# Properties predicted by machine learning

Formula, Space group, Case, Theory, Remark, Result
Y(0001) on TiSi2(010) (C49 structure), -, -, ML-r2SCAN+rVV10, this method failed a lab check, work of interfacial separation per unit area 3.16 J/m^2
Sn(100) on PtCoO2(11−20) (delafossite structure), -, -, ML-r2SCAN+rVV10, this method failed a lab check, work of interfacial separation per unit area 1.75 J/m^2
Al3Cs3OSe4S, P21/c, -, ML-r²SCAN, -, electron effective mass m* 0.36 m₀
Sn12Mg3Hf4La6Sr3O34, C2, -, ML-r²SCAN, -, bulk modulus B 72 GPa
PdIrSn3Ga3, P63/mmc, -, ML-r²SCAN, -, orientation-averaged linear expansion coefficient α(300 K) 13.7 10⁻⁶/K
Mo(111)–single-layer WSSe (S side down) interface, -, -, ML-r2SCAN+rVV10, -, unrelaxed work of separation W_sep 1.84 J/m^2
RuZn6La2, P2/m, -, ML-r2SCAN+rVV10, -, estimated electronic band gap 0.00 eV
InSiGe3Sb3Se6, P21/c, "vacant Si site, growth conditions giving the lowest defect formation energy", ML-r2SCAN+rVV10 with HSE06 band edges, further charges may be stable, defect formation energy at mid-gap 1.53 eV
TaScO4(010), C2/m, from the bulk band edges, ML-r²SCAN, -, VBM depth below vacuum 7.05 eV
Co4ZnSc4Mg3O16, P-1, -, ML-r2SCAN+U, -, modulus of rigidity 85 GPa
LaCd/HfO2 stack, -, -, ML-r²SCAN, a learned potential made the glass, unrelaxed work of separation 2.72 J/m^2
Cs2Br, P4/mmm, -, ML-vdW-DF3-opt2, -, estimated electronic band gap 0.00 eV
AuMn2SrKCl12, P-1, -, ML-r2SCAN+U+rVV10, -, formation energy per atom -1.43 eV per atom
"silicon magnesium oxynitride glass (Mg/(Si+Mg) = 0.37, N/(N+O) = 0.2)", -, -, ML-r²SCAN, a learned potential made the glass, formation energy E_f -2.50 eV per atom
Li2MgZr2F14, C2/m, -, ML-r2SCAN and HSE06, -, static relative permittivity 8.2
Co2SiAl(110), P4/mmm, -, ML-RPBE, -, hydrogen adsorption energy calculated with the RPBE functional -0.25 eV
ReCa3, Fm-3m, -, ML-r²SCAN, -, modulus of rigidity 12.6 GPa
Ru3Co on amorphous HfO2 with 7 O/nm² between them, -, -, ML-r²SCAN, a learned potential made the glass, unrelaxed work of separation 2.02 J/m^2
junction between In0.1875Al0.125Ga0.6875Sb and AlAsSb (62.5% Sb) on InAs(001), -, -, ML-HSE06 + spin-orbit coupling, this method failed a lab check, valence band offset (In0.1875Al0.125Ga0.6875Sb relative to AlAs0.375Sb0.625) 0.61 eV
AgBiNiTeO6, Pc, O on Bi's site, ML-HSE, further charges may be stable, donor level (0/+) above E_v 0.69 eV
"crystalline GaZrN2/ZrO2 stack, interfacial oxygen 7 nm⁻²", -, -, ML-r²SCAN, a learned potential made the glass; this method failed a lab check, EWF 4.65 eV
Re4O9Cl8(100), P-1, -, ML-r²SCAN, -, surface formation energy 0.04 J/m^2
glassy Ni0.73B0.14Cr0.09Co0.04, -, -, ML-r²SCAN, a learned potential made the glass, ΔE_f 0.04 eV per atom
Zr0.89Li0.11O1.84 glass, -, -, ML-r2SCAN+rVV10, a learned potential made the glass, modulus of elasticity in tension 135 GPa